ML estimates for real and hypothetical materials

KRb2Au3O6 (P321), at 300 K
functional: ML-r2SCAN
percentage of lattice thermal conductivity from wave-like tunnelling: 11.9

hexagonal Gd4ZrTi4O16 (P63mc), evaluated at temperature T = 300 K
functional: ML-r²SCAN+U
percentage of lattice thermal conductivity from wave-like tunnelling: 29.2

triclinic YAsS4 (P-1), evaluated at temperature T = 300 K
functional: ML-r²SCAN+rVV10
percentage of lattice thermal conductivity from wave-like tunnelling: 5.3

orthorhombic IrBiTe (Pbca), evaluated at temperature T = 300 K
functional: ML-r2SCAN
percentage of lattice thermal conductivity from wave-like tunnelling: 1.1

monoclinic Ba4CuO5 (C2/m), evaluated at temperature T = 300 K
functional: ML-r²SCAN+U
percentage of lattice thermal conductivity from wave-like tunnelling: 12.2

orthorhombic Sn7VO16 (Immm), evaluated at temperature T = 300 K
functional: ML-r2SCAN
percentage of lattice thermal conductivity from wave-like tunnelling: 2.6

monoclinic AgPS4 (P21), evaluated at temperature T = 300 K
functional: ML-r2SCAN
percentage of lattice thermal conductivity from wave-like tunnelling: 19.1

tetragonal Rb2PtBr4 (P4/mmm), evaluated at temperature T = 300 K
functional: ML-r²SCAN+rVV10
percentage of lattice thermal conductivity from wave-like tunnelling: 14.3

Cs2TlF6 (Fm-3m), at 300 K
functional: ML-r2SCAN
percentage of lattice thermal conductivity from wave-like tunnelling: 20.4

Cs2SnAs2S6 (P-3), at 300 K
functional: ML-r²SCAN+rVV10
percentage of lattice thermal conductivity from wave-like tunnelling: 12.1

monoclinic SrAs2O4 (P21/c), evaluated at temperature T = 300 K
functional: ML-r²SCAN+rVV10
percentage of lattice thermal conductivity from wave-like tunnelling: 11.4

tetragonal AlVO(PO4)2 (P4/ncc), evaluated at temperature T = 300 K
functional: ML-r²SCAN+U
percentage of lattice thermal conductivity from wave-like tunnelling: 28.1

orthorhombic ZnIn2GeSb2P2 (Pnma), evaluated at temperature T = 300 K
functional: ML-r2SCAN
percentage of lattice thermal conductivity from wave-like tunnelling: 0.7

rhombohedral Sr3MgMnO6 (R-3c), evaluated at temperature T = 300 K
functional: ML-r²SCAN+U
percentage of lattice thermal conductivity from wave-like tunnelling: 6.9

FeTh2Se5 (C2/c), at 300 K
functional: ML-r2SCAN
percentage of lattice thermal conductivity from wave-like tunnelling: 16.9

triclinic FeYF6 (P-1), evaluated at temperature T = 300 K
functional: ML-r²SCAN+U
percentage of lattice thermal conductivity from wave-like tunnelling: 25.6

Mg3P2 (R-3c), at 300 K
functional: ML-r2SCAN
percentage of lattice thermal conductivity from wave-like tunnelling: 6.6

rhombohedral NiSiF6 (R-3), evaluated at temperature T = 300 K
functional: ML-r²SCAN+U
percentage of lattice thermal conductivity from wave-like tunnelling: 2.8

orthorhombic K2Te2O7 (Imma), evaluated at temperature T = 300 K
functional: ML-r2SCAN
percentage of lattice thermal conductivity from wave-like tunnelling: 25.0

monoclinic SrSnAsP (Cc), evaluated at temperature T = 300 K
functional: ML-r²SCAN+rVV10
percentage of lattice thermal conductivity from wave-like tunnelling: 7.3

tetragonal AgCuCdSiTe4 (I-4), evaluated at temperature T = 300 K
functional: ML-r²SCAN+rVV10
percentage of lattice thermal conductivity from wave-like tunnelling: 4.2

orthorhombic CsErZnS3 (Cmcm), evaluated at temperature T = 300 K
functional: ML-r²SCAN+rVV10
percentage of lattice thermal conductivity from wave-like tunnelling: 4.2

Gd3Hf9Mg4Ni2O32 (P-1), at 300 K
functional: ML-r2SCAN
percentage of lattice thermal conductivity from wave-like tunnelling: 13.9

trigonal BaGeN2 (P3m1), evaluated at temperature T = 300 K
functional: ML-r2SCAN
percentage of lattice thermal conductivity from wave-like tunnelling: 5.0